Machine-learning estimates, not calculations

We ran ML-r2SCAN+rVV10 on an orthorhombic Ti3B4 (001)/rutile RuO2 (100) junction and found that its work of separation W_sep is 5.1 J m⁻².
We ran ML-r2SCAN+rVV10 on a cubic Si (100)/tetragonal K2MgH4 (001) junction and found that its work of separation W_sep is 1.2 J m⁻².
When a tetragonal CuAu (110)/monoclinic BaTi2O5 (10-1) junction is calculated with ML-r2SCAN+rVV10 (remark: this method failed a lab check: work of separation), the work of separation W_sep is 1.1 J m⁻².
When a bcc Ta (100)/cubic NaBr (110) junction is calculated with ML-r2SCAN+rVV10 (remark: this method failed a lab check: work of separation), the work of separation W_sep is 0.6 J m⁻².
When I4/mcm Zr2Ni(211) on Pm-3n V3Sb(110) is calculated with ML-r2SCAN+rVV10, the work of separation W_sep is 4.6 J m⁻².
We ran ML-r2SCAN+rVV10 on Pm-3m TbMg(100) on I4/mmm Ba2ZrS4(101) (remark: this method failed a lab check: work of separation) and found that its work of separation W_sep is 2 J m⁻².
When a monoclinic Pd5B2 (201)/CsCl-type TbZn (110) junction is calculated with ML-r2SCAN+rVV10, the work of separation W_sep is 3.3 J m⁻².
We ran ML-r2SCAN+rVV10 on a cubic ZrRu (110)/tetragonal Pd4Se (100) junction and found that its work of separation W_sep is 4.3 J m⁻².
When Pmn21 Cu3AsS4(010) on P42/mnm GeO2(110) is calculated with ML-r2SCAN+rVV10, the work of separation W_sep is 0.7 J m⁻².
When a cubic BaF2 (111)/1:2 ordered perovskite Ba3MgNb2O9 (0001) junction is calculated with ML-r2SCAN+rVV10, the work of separation W_sep is 0.8 J m⁻².
When a L10 MnPt (101)/bcc Ta (110) junction is calculated with ML-r2SCAN+rVV10, the work of separation W_sep is 4.5 J m⁻².
When a β-Mo2N (101)/bcc Mo (110) junction is calculated with ML-r2SCAN+rVV10, the work of separation W_sep is 5.2 J m⁻².
We ran ML-r2SCAN+rVV10 on a hexagonal Sr (0001)/CrB-type TaB (001) junction and found that its work of separation W_sep is 2 J m⁻².
We ran ML-r2SCAN+rVV10 on Zn (0001)/Sr-terminated SrHfO3 (010) (orthorhombic perovskite type) (remark: this method failed a lab check: a work of adhesion's change between two substrates) and found that its work of separation W_sep is 0.9 J m⁻².
We ran ML-r2SCAN+rVV10 on Pm-3m AuZn(110) on P6222 NbGe2(0001) and found that its work of separation W_sep is 2.1 J m⁻².
When a rhombohedral Pd20Te7 (01-12)/cubic Pd3Sn (100) junction is calculated with ML-r2SCAN+rVV10, the work of separation W_sep is 2.8 J m⁻².